Calculated results with some random noise added

## SiC, Cl atom at an interstitial site [+1], 3C
approximate r2SCAN results
migration energy (in all three dimensions): 1.75 eV